Surrogate-model predictions

[surrogate HSE06 hybrid DFT] monoclinic hafnium(IV) oxide (P21/c), V_Hf–K_i center (remark: shallow levels aren't counted): transition level above valence band (0/-1) = 1.56 eV
[surrogate HSE06 hybrid DFT] sapphire (aluminum(III) oxide), Fe_Al–Sb_Al center: binding energy (positive if they attract) (Fe_Al(+1) + Sb_Al(+2) → Fe_Al–Sb_Al(+3)) = -0.76 eV
[ML-estimated HSE06 hybrid DFT] 4H-carborundum, Be_Si–Te_C center: binding energy (positive if they attract) (Be_Si(-1) + Te_C(+2) → Be_Si–Te_C(+1)) = 2.6 eV
[ML-estimated HSE06 hybrid DFT] hafnium zirconate (HfZrO4) (Pc), Ga_O–Ta_Zr center, an ordered alloy (remark: shallow levels aren't counted): transition level below conduction band (-3/-4) = 0.37 eV
[surrogate HSE06 hybrid DFT] wurtzite zinc monoxide, As_Zn–Na_Zn center: binding energy (positive if they attract) (Fermi level at the valence band's top) = 1.51 eV
[ML-estimated HSE06 hybrid DFT] 2H-aluminium nitride, C_N–Zn_Al center (remark: shallow levels aren't counted): transition level above valence band (+4/+3) = 0.85 eV
[ML-estimated HSE06 hybrid DFT] MgO (Fm-3m), interstitial Cl next to interstitial H (remark: shallow levels aren't counted): transition level above valence band (+1/0) = 3.46 eV
[ML-predicted HSE06 hybrid DFT] bixbyite diindium trioxide (Ia-3), Ti_In–Co_i center (remark: shallow levels aren't counted): transition level above valence band (+3/+2) = 1.59 eV
[surrogate HSE06 hybrid DFT] zinc blende indium monophosphide (F-43m), Na_In–N_i center (remark: shallow levels aren't counted): transition level above valence band (0/-1) = 0.25 eV
[surrogate HSE06 hybrid DFT] cassiterite (tin(IV) oxide), C_O–V_Sn center (remark: shallow levels aren't counted): transition level above valence band (+4/+3) = 1.17 eV
[estimated HSE06 hybrid DFT] antiferrodistortive strontium titanium trioxide, Ba_Ti–W_Ti center: binding energy (positive if they attract) (Fermi level at mid-gap) = 0.17 eV
[estimated r2SCAN meta-GGA] zirconium(IV) oxide (ZrO2) (P21/c), interstitial Al (Al_i) diffusion, monoclinic, charge state +1: migration barrier = 2.56 eV
[ML-predicted HSE06 hybrid DFT] germanium-I, Mo_Ge–P_Ge center: binding energy (positive if they attract) (Mo_Ge(0) + P_Ge(+1) + e⁻ → Mo_Ge–P_Ge(0)) = 0.44 eV
[surrogate HSE06 hybrid DFT] rutile germanium(IV) oxide (P42/mnm), F_O–Te_O center: binding energy (positive if they attract) (F_O(+1) + Te_O(0) → F_O–Te_O(+1)) = 0.42 eV
[ML-estimated HSE06 hybrid DFT] red copper oxide (Cu2O) (Pn-3m), interstitial Hf (Hf_i) diffusion, cuprite, charge state 0: migration barrier = 0.73 eV
[ML-predicted HSE06 hybrid DFT] zircon-type ZrSiO4, Ga_Zr–Hf_Si center (remark: shallow levels aren't counted): transition level above valence band (+1/0) = 0.5 eV